Machine-learning estimates, not calculations

Q: What does ML-predicted r2SCAN+rVV10 give for cubic CaS(100) on a tetragonal ZnSiAs$_{2}$(100) substrate?
A: The ideal work of separation is 0.32 J/m².

Task: estimate the ML-predicted r2SCAN+rVV10 result for cubic TiRu(111) on a cubic YMg(100) substrate.
Answer: ideal work of separation 3.94 J/m²

Task: estimate the ML-predicted r2SCAN+rVV10 result for tetragonal CoGa$_{3}$(100) on a tetragonal MnPt(001) substrate.
Answer: ideal work of separation 3.45 J/m²

Task: estimate the ML-predicted r2SCAN+rVV10 result for hexagonal PtSb(10$\bar{1}$1) on a rhombohedral RbHoSe$_{2}$(11$\bar{2}$0) substrate (remark: this method failed a lab check: work of separation).
Answer: ideal work of separation 1.05 J/m²

Q: What does ML-predicted r2SCAN+rVV10 give for Pb(001) deposited on MgTiO$_{3}$(0001) (remark: this method failed a lab check: a work of adhesion's change between two substrates)?
A: The ideal work of separation is 0.5 J/m².

Q: What does ML-predicted r2SCAN+rVV10 give for TiAl(101) deposited on WO$_{3}$($\bar{1}$01) (remark: this method failed a lab check: a work of adhesion's change between two substrates)?
A: The ideal work of separation is 1.81 J/m².

Q: What does ML-predicted r2SCAN+rVV10 give for I-42d CuInTe2(103) on P-3m1 ZrS2(0001)?
A: The ideal work of separation is 0.28 J/m².

Q: What does ML-predicted r2SCAN+rVV10 give for Sr(111) on OsO2(110) (rutile structure) (remark: this method has passed no lab check, and failed one on pairs that react)?
A: The ideal work of separation is 2.94 J/m².

Q: What does ML-predicted r2SCAN+rVV10 give for tetragonal SnF$_{4}$(001) on a tetragonal CdGeAs$_{2}$(100) substrate?
A: The ideal work of separation is 0.54 J/m².

Q: What does ML-predicted r2SCAN+rVV10 give for cubic SrTl(110) on a tetragonal In(110) substrate?
A: The ideal work of separation is 1.28 J/m².

Q: What does ML-predicted r2SCAN+rVV10 give for P6/mmm LaGa2(0001) on P63mc CdSe(0001)B (remark: this method failed a lab check: work of separation)?
A: The ideal work of separation is 2.2 J/m².

Q: What does ML-predicted r2SCAN+rVV10 give for Al(111) deposited on HfSi(210) (remark: this method has passed no lab check, and failed one on pairs that react)?
A: The ideal work of separation is 2.3 J/m².